Values estimated by a neural network for known or invented materials

Within ML-r²SCAN, YSc11 (space group I41/amd) is found to have a largest principal plasma frequency of 2.23 eV.